Estimates, from a fitted model

Columns: ML-estimated forbidden gap [electron-volts]; ML-estimated α_L [10⁻⁶/K]; ML-estimated static dielectric constant
NiO6RuSr3 0.80 12.1 13.5
Rb0.08Cs5.92Dy21S34Cl (space group C2/m) 2.36 13.9 13.1
MgAl2S3.76P0.24 3.93 10.4 10.3
Fe1.9Cu0.1O3 2.20 9.4 22.2
SnSe0.75Te1.25 0.54 14.0 26.9
LiNbF4.2Cl1.8 4.05 29.5 7.1
CoNb(SO4)2 2.81 11.9 9.8
TmFO 7.12 12.9 12.1